Surrogate-model predictions

Crystal  Symmetry  System  Method  Binding energy of the complex formed via Li_i(-1) + Li_i(+1) → Li_i–Li_i(0) [eV]
monoclinic HfO2  P21/c  Li_i interstitial beside a Li_i interstitial  ML-HSE06  0.75